Rough figures, taken from calculations and perturbed at random

- β-Ga2O3, nearest-neighbor pair of a H_i interstitial and a N atom occupying an O site: approximate HSE06 binding energy (positive if they attract) (Fermi level at the conduction band's bottom) 2.11 eV
- β-Si3N4, Si substituting for N next to Mg at a site normally held by Si: approximate HSE06 binding energy for Mg_Si(-1) + Si_N(+1) → Mg_Si–Si_N(0) 2.8 eV
- zinc-blende InP [F-43m], C on the P sublattice in the first coordination shell of the H interstitial: approximate HSE06 binding energy evaluated at the valence band's top 1.91 eV
- diamond (C), P-on-C substitution directly beside a vacancy on the C sublattice: approximate HSE06 stabilization energy of the pair in P_C(+1) + v_C(0) → P_C–v_C(+1) 3.48 eV